Estimated by a model fitted to DFT

ML-estimated hybrid DFT (HSE06) predicts that As on C's site next to interstitial Li in 4H-SiC (space group P63mc) has an Eb (neutral defects, isolated defects minus complex) of 1.04 eV.
estimated hybrid DFT (HSE06) predicts that the chlorine–zirconium complex (ClN–ZrAl) in AlN (remark: shallow levels aren't counted) has a transition level ε(+/0) measured from the VBM of 5 eV.